Surrogate-model predictions

Compound	Space group	Theory	Smallest intraband plasma frequency [eV]
Hf<sub>2</sub>IrAu<sub>3</sub>Ga<sub>4</sub>	P-4m2	ML-r²SCAN	3.37
La<sub>6</sub>Ge<sub>2</sub>AsTe<sub>3</sub>	C2/m	ML-r²SCAN+rVV10	2.41